ML estimates (not first-principles results).

According to ML-HSE06+SOC, Si/Si0.78125Ge0.21875 on Si0.125Ge0.875(001) (remark: this method failed a lab check) has a hole barrier from the first layer into the second of -0.10 eV.
According to ML-r2SCAN, a (01-12)-oriented surface of rhombohedral lithium technetium oxide (LiTcO3) (R3c) has a work function of 4.96 eV.